Surrogate-model predictions

P42/mnm MoO2(001) on R-3m BaGeF6(01-12); ML-estimated r²SCAN+rVV10 (remark: this method failed a lab check: work of separation); work of separation W_sep: 1.04 J m-2
Fe₂B(001)/ZrB₁₂(100) stack; ML-estimated r²SCAN+rVV10; work of separation W_sep: 4.86 J m-2
Ti₈C₅(0001)/Ca₂Pt₃O₈(0001) stack; ML-estimated r²SCAN+rVV10 (remark: this method failed a lab check: work of separation); work of separation W_sep: 6.33 J m-2
Mo₂GaC(0001)/CaF₂(110) stack; ML-estimated r²SCAN+rVV10 (remark: this method failed a lab check: work of separation); work of separation W_sep: 0.94 J m-2
ScAs(100)/LaCuO₂(011̄2) stack; ML-estimated r²SCAN+rVV10 (remark: this method failed a lab check: work of separation); work of separation W_sep: 1.25 J m-2
ZrS₂(0001)/cubic C(100) stack; ML-estimated r²SCAN+rVV10; work of separation W_sep: 1.77 J m-2
interface between Al(111) and N-terminated ε-Fe2N-structured Ta₂N(112̄1); ML-estimated r²SCAN+rVV10 (remark: this method has passed no lab check, and failed one on pairs that react); work of separation W_sep: 1.9 J m-2
C2221 Y3TaO7(110) on Pmn21 Cu3PSe4(010); ML-estimated r²SCAN+rVV10; work of separation W_sep: 0.81 J m-2
Pd(100)/V₃B₂(201) stack; ML-estimated r²SCAN+rVV10; work of separation W_sep: 4.79 J m-2
CoPt(101)/NiAl(111) stack; ML-estimated r²SCAN+rVV10; work of separation W_sep: 3.66 J m-2
CuSe₂(001)/Pr₂O₂Se(011̄1) stack; ML-estimated r²SCAN+rVV10 (remark: this method failed a lab check: work of separation); work of separation W_sep: 0.86 J m-2
TiAlN₂(110) [rock salt (100)]/FeAl₆(100) stack; ML-estimated r²SCAN+rVV10; work of separation W_sep: 1.77 J m-2
Pm-3m CoAl(110) on P-6m2 WC(11-20); ML-estimated r²SCAN+rVV10; work of separation W_sep: 4.15 J m-2
CoSn(101̄0)/K(110) stack; ML-estimated r²SCAN+rVV10; work of separation W_sep: 1.06 J m-2
interface between Ni(001) and monazite-structured LaPO₄(001); ML-estimated r²SCAN+rVV10 (remark: this method failed a lab check: a work of adhesion's change between two substrates); work of separation W_sep: 1.14 J m-2
YGe(001)/Pb₂ZrTiO₆(110) [perovskite (100)] stack; ML-estimated r²SCAN+rVV10 (remark: this method failed a lab check: work of separation); work of separation W_sep: 1.92 J m-2
InGaO₃(101̄2)/BaHI(001) stack; ML-estimated r²SCAN+rVV10; work of separation W_sep: 0.52 J m-2
Cr(110)/KH(110) stack; ML-estimated r²SCAN+rVV10 (remark: this method failed a lab check: work of separation); work of separation W_sep: 1.25 J m-2
R-3m La2GeI2(0001) on P-3m1 La2O3(0001); ML-estimated r²SCAN+rVV10; work of separation W_sep: 0.26 J m-2
I4/mcm TlInSe2(110) on P-3m1 Sm2O2Se(01-11); ML-estimated r²SCAN+rVV10; work of separation W_sep: 0.47 J m-2
C2/m Nb6C5(11-1) on I4/mcm W2B(211); ML-estimated r²SCAN+rVV10; work of separation W_sep: 3.99 J m-2
cubic SrZrO₃(110)/Sr₃BiN(110) stack; ML-estimated r²SCAN+rVV10; work of separation W_sep: 0.61 J m-2
hexagonal La(0001)/Nb₅Te₄(110) stack; ML-estimated r²SCAN+rVV10; work of separation W_sep: 1.71 J m-2
P-3m1 Nd2O2S(0001) on P2/c YTaO4(010); ML-estimated r²SCAN+rVV10; work of separation W_sep: 1.24 J m-2